Estimated by a model fitted to DFT

{"compound": "zinc-blende GaP", "system": "+2 state of Si substituting P and migrating via a P vacancy", "method": "ML-estimated r2SCAN", "migration barrier [eV]": 2.47}
{"compound": "GaSb", "system": "0 state of Pd interstitial, zinc-blende", "method": "ML-HSE06", "migration enthalpy [eV]": 0.25}